Surrogate-model predictions

Q: What does estimated r2SCAN+rVV10 give for Fm-3m Pd(100) on P42/nmc HfO2(001) (remark: this method failed a lab check: work of separation)?
A: The work of separation W_sep is 1.3 J/m^2.

Q: What does estimated r2SCAN+rVV10 give for an InBi (102)/Rb₂PtS₂ (011) junction (remark: this method failed a lab check: work of separation)?
A: The work of separation W_sep is 0.33 J/m^2.

Q: What does estimated r2SCAN+rVV10 give for a BaPd (111)/NaRhO₂ (0001) junction (remark: this method failed a lab check: work of separation)?
A: The work of separation W_sep is 0.92 J/m^2.

Q: What does estimated r2SCAN+rVV10 give for P63/mmc Mg(0001) on Fm-3m LaP(100) (remark: this method failed a lab check: work of separation)?
A: The work of separation W_sep is 0.9 J/m^2.